Properties predicted by machine learning for materials that may not exist (not calculations).

Calculations on Sc2GaSr in C2/c with ML-r²SCAN yield an ωp of 1.60 eV.
With ML-r²SCAN, we obtain for Zn2Pt9Sb in P4/mmm an ωp of 3.62 eV.